# Estimates from a network trained on simulations

[ML-r²SCAN+rVV10] RbCsCu2I4 (I222): me* = 0.61 mₑ